Surrogate-model predictions

ML-predicted HSE06 gives F_O-P_Hf in monoclinic HfO2 in P2_1/c (remark: shallow levels aren't counted) a trap level E_t − E_v (0/2-) of 4.76 eV. estimated HSE06 predicts that Al_Si-Co_i in 4H-SiC has an E_b for (Al_Si-Co_i)^- from Al_Si^- + Co_i^0 (energy released on pairing) of 0.3 eV. estimated HSE06 gives Ca on Ga's site next to Te on As's site in CuAu-I ordered InGaAs2 in P-4m2 (an ordered alloy) an E_b for neutral defects (energy released on pairing) of 1.02 eV. ML-predicted r²SCAN predicts that migration of the nickel interstitial in tetragonal ZrO2 (1+ charge state) has a migration barrier of 1.81 eV. surrogate HSE06 gives interstitial Fe next to interstitial H in θ-Al2O3 in C2/m an E_b for (Fe_i-H_i)^4+ from Fe_i^3+ + H_i^+ (energy released on pairing) of -1.44 eV. ML-estimated HSE06 gives Be_Ga-F_i in zincblende GaAs in F-43m an E_b for (Be_Ga-F_i)^2- from Be_Ga^- + F_i^- (energy released on pairing) of -0.3 eV. surrogate HSE06 gives Hf_Si-Sr_Si in low quartz (SiO2) an E_b for neutral defects (energy released on pairing) of 1.16 eV. ML-estimated HSE06 predicts that In_C-Nb_C in cubic diamond (C) has an E_b for (In_C-Nb_C)^2- from In_C^- + Nb_C^- (energy released on pairing) of 0.22 eV. ML-HSE06 predicts that Ta_Si-V_Hf in zircon-type HfSiO4 (remark: shallow levels aren't counted) has a trap level E_t − E_v (-/3-) of 1.97 eV. ML-estimated HSE06 predicts that interstitial Cu next to interstitial Na in diamond cubic Si in Fd-3m has an E_b for Fermi level at the conduction band minimum (energy released on pairing) of 0.37 eV. estimated HSE06 gives La_Ga-F_i in wurtzite GaN in P6_3mc an E_b for neutral defects (energy released on pairing) of 0.85 eV. surrogate HSE06 predicts that hydrogen in an interstitial position next to vanadium in an interstitial position in β-Si3N4 has an E_b for (H_i-vanadium_i)^3+ from H_i^+ + vanadium_i^2+ (energy released on pairing) of -1.27 eV.